Estimates, from a fitted model

For each compound: ML-estimated direct bandgap [electron volts]; ML-estimated thermal conductivity k [W/(m K)]; ML-estimated dielectric constant; ML-estimated formation enthalpy [eV per atom]; ML-estimated highest Raman-active frequency [cm^-1]
CuScSe₂ | 1.60 2.16 18.1 -1.27 266
Rb₂TeC₂ | 3.14 1.75 7.9 -0.28 1515
magnesium methanide | 2.84 20.3 15.3 -0.06 405
Ag2Ba4CdSeTe5 | 1.77 0.51 12.9 -1.37 169
Mo₀.₉La₀.₁S₂ [P6₃/mmc, #194] | 1.33 14.5 14.4 -1.00 476
Ir₅Sr₂Se₃O₁₈ | 1.57 2.82 11.3 -1.27 827
Mg₂CaP₂ | 2.92 6.7 13.2 -1.12 321
PdSr₂O₄ | 1.98 2.83 11.7 -2.14 597
AlSb₂Te₂Cl₄I | 1.97 0.61 18.3 -0.83 413
FeKBaS₄ | 1.64 1.32 11.1 -1.29 444
CrSiSe₃ [R3̄, #148] | 1.83 1.99 11.6 -0.63 557
VFe₁.₃₉₂Te₀.₉S₂.₁ | 0.55 2.70 20.3 -0.68 389
PbSe₃ | 0.87 0.88 25.1 -0.28 256
La₆AlDy₃S₁₅ | 2.34 1.11 20.4 -2.34 390
BaAl₂S₄ | 4.73 1.95 8.7 -1.81 525
ErLiSrS₃ | 3.76 2.24 12.6 -2.22 334
CuMgS₂ | 1.71 3.52 10.0 -0.92 380
AgHoZnSe₃ | 2.19 0.85 13.8 -1.17 209
Ag₂TlHoSe₄ | 1.23 0.73 19.5 -0.76 213
Ca₀.₄₆Zn₀.₅₄Se | 2.89 1.69 12.6 -1.47 242
Ho₁.₉₉Co₀.₀₁O₃ | 5.29 8.0 12.0 -3.91 604
Zn₂C₀.₃Si₀.₇O₄ | 5.51 3.53 7.3 -2.22 1365
Tl4SnSe4 | 1.22 0.281 29.1 -0.41 201
(CH3OH3)3Bi2I9 | 2.33 0.84 6.9 -0.43 2827